ML estimates for possibly hypothetical materials.

FeLiO2(001) slab in C2/m / ML-r2SCAN+rVV10 / ionisation energy 3.39 eV
Ca2BaP2(0001) slab in P-3m1 / ML-r²SCAN / ionisation energy 3.10 eV
SrCuSe2(010) slab in Pna2_1 / ML-r2SCAN+rVV10 / ionisation energy 4.56 eV
Te3SeO8 in P-1, (001) surface / ML-r2SCAN+D4 / ionisation energy 6.39 eV
Ba2Cd(PO4)2 in R-3m, (0001) surface / ML-r²SCAN / ionisation energy 4.83 eV
H2O(100) slab in I4_1/amd / ML-r²SCAN / ionisation energy 7.37 eV
CaSO4(10-13) slab in P6_422 / ML-r2SCAN+D4 / ionisation energy 7.28 eV
Hf2SiN4(001) slab in P2_1/c / ML-r²SCAN / ionisation energy 5.89 eV